Estimated by a model fitted to DFT

When an Ag2SO4(001)/LaYO3(110) junction is calculated with surrogate r2SCAN+rVV10, the work of interfacial separation is 1.45 J m⁻².
We ran surrogate r2SCAN+rVV10 on a Sr3SnO(110)/Y2O3(110) junction (remark: this method failed a lab check: work of separation) and found that its work of interfacial separation is 1.09 J m⁻².
When a LiPd(10-10)/SrAs(10-10) junction is calculated with surrogate r2SCAN+rVV10 (remark: this method failed a lab check: work of separation), the work of interfacial separation is 1.97 J m⁻².
We ran surrogate r2SCAN+rVV10 on a Ru5Si3(010)/CaMoO4(101) junction (remark: this method failed a lab check: work of separation) and found that its work of interfacial separation is 0.97 J m⁻².